Surrogate-model predictions

compound & method & remark & result \\
\hline
Pm-3m ZrIr3(110) on Fm-3m Co2MnSi(110) & ML-r2SCAN+rVV10 & - & work of interfacial separation 5.12 J/m^2 \\
P-6m2 MoC(10-10) on Fdd2 Au2O3(010) & ML-r2SCAN+rVV10 & this method failed a lab check: work of separation & work of interfacial separation 2.96 J/m^2 \\
cubic LaSn$_3$(110) on orthorhombic antiperovskite Ca$_3$AsN(100) & ML-r2SCAN+rVV10 & this method failed a lab check: work of separation & work of interfacial separation 1.63 J/m^2 \\
full-Heusler Co$_2$MnAl(110) on cubic ZrC(100) & ML-r2SCAN+rVV10 & - & work of interfacial separation 2.96 J/m^2 \\
Fm-3m LaBi(100) on P4/mmm CoPt(001) & ML-r2SCAN+rVV10 & - & work of interfacial separation 2.51 J/m^2 \\
tetragonal NbPd$_3$(112) on B2 ThTe(111) & ML-r2SCAN+rVV10 & - & work of interfacial separation 2.95 J/m^2 \\
tetragonal MoO$_2$(101) on α-Ti$_3$AlC$_2$(0001) & ML-r2SCAN+rVV10 & - & work of interfacial separation 4.35 J/m^2 \\
P6/mmm MgB2(10-10) on P-3m1 Sc2C(01-11) & ML-r2SCAN+rVV10 & - & work of interfacial separation 6.1 J/m^2 \\
P63/mmc C(0001) on R-3m CdCN2(01-12) & ML-r2SCAN+rVV10 & this method failed a lab check: work of separation & work of interfacial separation 0.41 J/m^2 \\
pyrite-type PdAs$_2$(100) on hexagonal NbN(10$\bar{1}$2) & ML-r2SCAN+rVV10 & - & work of interfacial separation 3.27 J/m^2 \\
tetragonal CoPt(001) on ζ-Fe2N-type W$_2$C(111) & ML-r2SCAN+rVV10 & - & work of interfacial separation 4.67 J/m^2 \\
Fm-3m Cu(111) on P4/nmm ZrSiS(001) & ML-r2SCAN+rVV10 & - & work of interfacial separation 1.27 J/m^2 \\
monoclinic TiO(201) on tetragonal SrHCl(001) & ML-r2SCAN+rVV10 & this method failed a lab check: work of separation & work of interfacial separation 0.46 J/m^2 \\
orthorhombic PtSi(011) on orthorhombic Ca$_2$SnO$_4$(010) & ML-r2SCAN+rVV10 & this method failed a lab check: work of separation & work of interfacial separation 2.14 J/m^2 \\
bct In(101) on α-Al(100) & ML-r2SCAN+rVV10 & - & work of interfacial separation 1.29 J/m^2 \\
tetragonal NbAs(101) on cubic GeTe(110) & ML-r2SCAN+rVV10 & this method failed a lab check: work of separation & work of interfacial separation 1.57 J/m^2 \\
tetragonal Ta$_4$N$_5$(100) on orthorhombic LaAsTe(101) & ML-r2SCAN+rVV10 & this method failed a lab check: work of separation & work of interfacial separation 1.44 J/m^2 \\
orthorhombic Ca$_2$Si(100) on cubic CdTe(100) & ML-r2SCAN+rVV10 & - & work of interfacial separation 1.12 J/m^2 \\
hexagonal Ta$_3$AlC$_2$(0001) on cubic Ca(100) & ML-r2SCAN+rVV10 & - & work of interfacial separation 2.1 J/m^2 \\
orthorhombic MoGe$_2$(001) on hexagonal Tc(0001) & ML-r2SCAN+rVV10 & - & work of interfacial separation 3.92 J/m^2 \\
orthorhombic perovskite NdRhO$_3$(100) on monoclinic AlNbO$_4$(110) & ML-r2SCAN+rVV10 & - & work of interfacial separation 1.66 J/m^2 \\
cubic GaP(111)B on rhombohedral Ba$_2$PCl(0001) & ML-r2SCAN+rVV10 & - & work of interfacial separation 0.41 J/m^2 \\
Pd(001) on SiO2(001) (α-cristobalite structure) & ML-r2SCAN+rVV10 & this method failed a lab check: a work of adhesion's change between two substrates & work of separation (WoS) 1.7 J/m^2 \\
face-centered cubic Pt(100) on cubic LaP(100) & ML-r2SCAN+rVV10 & this method failed a lab check: work of separation & work of interfacial separation 3.23 J/m^2 \\
Pm-3m PrHg(111) on I4/mcm Ni2B(110) & ML-r2SCAN+rVV10 & - & work of interfacial separation 3.13 J/m^2 \\
tetragonal TaO$_2$(101) on hexagonal BaAgSb(0001) & ML-r2SCAN+rVV10 & this method failed a lab check: work of separation & work of interfacial separation 0.48 J/m^2 \\
tetragonal Fe$_2$B(001) on trigonal CaCd$_2$P$_2$(0001) & ML-r2SCAN+rVV10 & this method failed a lab check: work of separation & work of interfacial separation 1.91 J/m^2 \\
tetragonal Ir$_3$Si(110) on rhombohedral BiI$_3$(01$\bar{1}$2) & ML-r2SCAN+rVV10 & this method failed a lab check: work of separation & work of interfacial separation 2.05 J/m^2 \\
V-ended V$_2$AlC(0001) with a Cr(110) overlayer & ML-r2SCAN+rVV10 & this method has passed no lab check, and failed one on pairs that react & work of separation (WoS) 5.16 J/m^2 \\
rhombohedral PdCoO$_2$(01$\bar{1}$2) on cubic LuRh$_2$(111) & ML-r2SCAN+rVV10 & - & work of interfacial separation 3.26 J/m^2 \\
tetragonal Pt$_3$Ge(101) on trigonal BaMg$_2$Bi$_2$(0001) & ML-r2SCAN+rVV10 & this method failed a lab check: work of separation & work of interfacial separation 1.89 J/m^2 \\
tetragonal MgF$_2$(100) on cubic PbTe(100) & ML-r2SCAN+rVV10 & - & work of interfacial separation 0.37 J/m^2 \\